These calculated values have been blurred a little, so none is exact.

For Cu_i diffusion in zircon-type ZrSiO4 (I4_1/amd, doubly positive, unpaired electrons: 1), the approximate DFT-r2SCAN migration barrier (along [0 0 1]) is about 0.2 eV.
Our approximate DFT-r2SCAN estimate of the migration barrier (in all three dimensions) for Sn migration by the interstitial mechanism in GaAs (F-43m, zinc-blende, charge 0) (remark: The lowest form's or the saddle's largest moves, in the smaller cell and then in HSE06, add up to over 0.8 Å, so HSE06's value is less sure) is 0.8 eV.
With exchange and correlation described by approximate DFT-HSE06, the migration barrier (in all three dimensions) for diffusion of Si-site S via Si vacancies in diamond-cubic Si (Fd-3m, singly positive, unpaired electrons: 1) (remark: The lowest form's or the saddle's largest moves, in the smaller cell and then in HSE06, add up to over 0.8 Å, so HSE06's value is less sure) is about 1.94 eV.
The approximate DFT-HSE06 data give the migration barrier (within the (0 0 1) plane) for La_i diffusion in tetragonal SnO (P4/nmm, triply positive) (remark: In r2SCAN a form with the displaced host atom further from the guest, or the host further rearranged, lies up to 0.3 eV below the lowest compact form) as 1.43 eV.
